Rough figures, taken from calculations and perturbed at random.

In this work, the VBM of the first layer relative to the second layer for the GaN–In₀.₂₅Al₀.₃₇₅Ga₀.₃₇₅N heterointerface grown on GaN(0001) (remark: this method failed a lab check: barrier for holes) at the approximate HSE06 + SOC level is -0.2 eV.
This section concerns P42/nmc ZrO2(001) on Ibam SiS2(010), whose VBM of the film relative to the substrate in approximate r²SCAN+rVV10 with HSE06 band edges is -2.08 eV.
Here the VBM of In₀.₅Ga₀.₅P relative to GaAs for the junction between the In₀.₅Ga₀.₅P layer and the underlying (001)-oriented GaAs is given by approximate HSE06 hybrid DFT as about -0.3 eV.
Q: What is the approximate r2SCAN meta-GGA complex binding energy for (Nb_Hf–S_O)× formed from Nb_Hf× + S_O× (energy cost of separating the pair) for Nb_Hf-S_O in monoclinic HfO₂ (P2₁/c) (remark: a level of Nb_Hf–S_O may be missing)? A: about 0.36 eV.
